Estimates, from a fitted model

ML-estimated bulk modulus K [GPa]
Ba3Sb25Ru8Pt = 96
CNi2O4 = 143
SrLi2Sb2 = 34.2
V0.75Nb0.25N = 278
As7Ni3Sr2 = 75
Dy0.4Ho0.6 = 40.9
AgH = 55
Ir3Mg2O8 = 190
Fe0.88Ni0.12Se = 44.9
MnZr = 112
Zn0.7Be0.3Te = 54
F4RbSc = 48.8
CuP = 99
P63mc Zn0.39Fe0.61S = 68
Sn0.82Zr0.18O2 = 207
Ce2Ir2Se7 = 83